Rough figures, taken from calculations and perturbed at random

| Compound | Case | Method | Migration barrier (along [0 1 0]) [eV] |
|---|---|---|---|
| Ga2O3 | interstitial Li atoms with charge +1, β-phase | approximate r2SCAN | 0.39 |